Throughout this document, values are a machine-learned model's estimates of what the named functional would produce, not calculations or measurements. Some random noise has been added.

Within ML-predicted HSE06, the pair binding strength (energy by which the neutral pair lies below its separate neutral constituents) for one Pt atom in an interstitial position paired with a single H atom replacing Si at nearest-neighbour distance in SiGe (F-43m) comes to 2.7 eV.
For reference, the ML-predicted HSE06 binding energy (cost of moving the two defects far apart, all species neutral) for a complex of interstitial W and Cu at an interstitial site at nearest-neighbour separation in SiGe, ordered as zinc blende (the real alloy is random) is 0.7 eV.
With the ML-predicted HSE06 functional, the binding energy (separated minus paired, all defects neutral) for Pd substituting for Si paired with the As-on-Si substitution at nearest-neighbour distance in silicon works out to about 1.93 eV.
The value we adopt for the ML-predicted HSE06 neutral complex binding energy of a pair of adjacent defects in SiGe, ordered as zinc blende (the real alloy is random) comprising Li substituting for Si and interstitial O is 1.34 eV.
The pair binding energy (energy of the isolated neutral defects minus that of the neutral pair) obtained with ML-predicted HSE06 for the nearest-neighbour pair of substitutional In on the Ge site and the F_i defect in germanium is 0.8 eV.
